1. orthorhombic ScFeSi (Pnma): ML-r2SCAN, quasi-harmonic to first order mean linear thermal expansion at 300 K by r2SCAN 9.4 10⁻⁶/K
2. β-ThCl4(001)/monoclinic ZrO2(111): ML-r2SCAN+rVV10 (remark: this method failed a lab check) work of separation 0.72 J/m²
3. PbSnO3/Ba0.5Ca0.5ZrO3 on Ba0.5Ca0.5ZrO3(001): an ML model of a dielectric-dependent hybrid with spin–orbit coupling (remark: this method failed a lab check) hole barrier from the first layer into the second 0.87 eV
4. rhombohedral SrCa2V2O8 (R-3m): ML-DFT-HSE06 formation energy -2.94 eV/atom
5. Tc in the Ag matrix (T = 500 K): ML-DFT-r2SCAN free energy of segregation to grain boundaries -0.04 eV
6. MoTe2 (P-6m2), interstitial H: ML-r2SCAN+rVV10 with HSE06 band edges (remark: further charges may be stable) transition level above valence band (+1/0) 0.98 eV
7. orthorhombic RaPbF6 (F222), neutral missing fluorine atom, F-rich: ML-DFT-r2SCAN formation energy 2.70 eV
8. cubic Fe3SnC (Pm-3m), (100) surface: ML-DFT-r2SCAN work function 4.35 eV
9. amorphous SiO2/HfO2 with an oxide layer of 50% Ta and 50% Zr, at 3.6×10¹⁴ cations/cm²: ML-DFT-r2SCAN (remark: a learned potential made the glass; this method failed a lab check; the HfO2 is largely crystalline) threshold shift -0.116 V
10. YSn2O3Cl (P4/nmm), Mg on Y's site: ML-r2SCAN with HSE06 band edges (remark: further charges may be stable) transition level above valence band (+1/0) 0.02 eV
11. monoclinic Li2HfS3 (C2/m), sulfur on the lithium site, in the growth that favours it most: ML-r2SCAN with HSE06 band edges (remark: further charges may be stable) formation energy with Fermi level in mid gap 1.42 eV
12. rhombohedral Sr4Pd2PtO10 (R3m): ML-DFT-r2SCAN hole mass 4.9 m_e